ML estimates for known or invented materials

With ML-r²SCAN+D3, we obtain for amorphous Ge25Sb15Te60 (remark: a learned potential made the glass) a formation energy of 0.03 eV/atom.

Calculations on amorphous Sb oxide with ML-r2SCAN (remark: a learned potential made the glass) yield a formation energy of -1.75 eV/atom.

With ML-r2SCAN, we obtain for a-Sn31.1Al2.7O66.2 (remark: a learned potential made the glass) a formation energy of -1.95 eV/atom.

With ML-r2SCAN, we obtain for a-Si28.7Mg9.6O51.2N10.5 (remark: a learned potential made the glass) a formation energy of -2.55 eV/atom.

Calculations on amorphous silicon-arsenic-tellurium (16 at.% Si, 19 at.% As and 65 at.% Te) with ML-r²SCAN+D3 (remark: a learned potential made the glass) yield a formation energy of 0.06 eV/atom.

With ML-r²SCAN+D3, we obtain for amorphous germanium-arsenic-selenium (31 at.% Ge, 29 at.% As and 40 at.% Se) (remark: a learned potential made the glass) a formation energy of -0.05 eV/atom.

Calculations on a-Ta16.5Si8.4Ti3.4Y2.8O68.9 with ML-r2SCAN (remark: a learned potential made the glass) yield a formation energy of -2.99 eV/atom.

Calculations on amorphous Ge17Sb44Te39 with ML-r²SCAN+D3 (remark: a learned potential made the glass) yield a formation energy of 0.04 eV/atom.